Compound, Symmetry, Functional, Mean electron mass [electron masses]
sodium actinium gold oxide (NaAc4AuO8), #40, "ML-HSE06 with spin-orbit coupling where it matters, over all directions", 1.0
thallium sodium gallium hydride (TlNaGa2H8), #148, ML-DFT (r2SCAN), 0.7
Sr2CaSbN, P4/mmm, ML-r2SCAN+rVV10, 0.22
Mg2CdBr6·12H2O, #148, ML-r2SCAN+rVV10, 0.5
Tl3ZnCl5, I4/mcm, ML-r2SCAN+rVV10, 0.7
Mn2SbO4Cl, #29, ML-r2SCAN+U, 0.4
C24H20Te2N4, P-1, ML-r2SCAN+rVV10, 4
lanthanum orthotellurate, #147, ML-DFT (r2SCAN), 1.0
Sr(OH)Cl·2H2O, P4/nmm, ML-r2SCAN+rVV10, 0.5
calcium cobalt manganese oxide (CaCo2Mn4O12), #5, ML-r2SCAN+U+rVV10, 2.5
C6H9IS3, P-1, ML-r2SCAN+rVV10, 4
lithium copper phosphide (Li4CuP3), #97, ML-DFT (r2SCAN), 0.4
nickel vanadium oxide (NiV3O9), #15, ML-DFT (r2SCAN), 4
LaBS3O12, C2/c, ML-HSE06 with spin-orbit coupling where it matters, 28
ordered Rb0.5K0.5Te, #2, ML-r2SCAN+rVV10, 0.5
potassium lithium zinc bromide (K2LiZnBr5), #36, ML-r2SCAN+rVV10, 0.4
SnCu4Mg3Y3CaS12, #2, ML-DFT (r2SCAN), 1.3
SrLuCuSe2S, Cmcm, ML-DFT (r2SCAN), 0.5
K2AsO4, #2, ML-DFT (r2SCAN), 5
Pb31SnSe32, Pm-3m, ML-r2SCAN+rVV10, 0.17
CdGe2I6, #148, ML-r2SCAN+rVV10, 0.5
AlSiO2N, #9, "ML-r2SCAN, without spin-orbit coupling, over all directions", 0.5
intermetallic Cs3AgZn2Sn2, #6, ML-DFT (r2SCAN), 0.8
Ca4Ge3P3O13F7, #85, ML-DFT (r2SCAN), 1.0
Ge6H2AgS2O4, P21, ML-r2SCAN+rVV10, 1.6
gallium iridium tungsten oxide (GaIrWO6), #102, "ML-HSE06 with spin-orbit coupling where it matters, over all directions", 1.5
RaTcO3, Pm-3m, ML-DFT (r2SCAN), 1.1
cesium tantalum phosphide (Cs7TaP4), #31, ML-r2SCAN+rVV10, 1.3
B20Se18N4, P-1, ML-r2SCAN+rVV10, 0.8
CaAl2MoO6, Pmm2, ML-r2SCAN+U, 4
lanthanum neodymium zirconium oxide (LaNdZr2O7), #74, ML-DFT (r2SCAN), 1.0
barium uranium copper sulfide (Ba2UCu2S5), #12, ML-DFT (r2SCAN), 6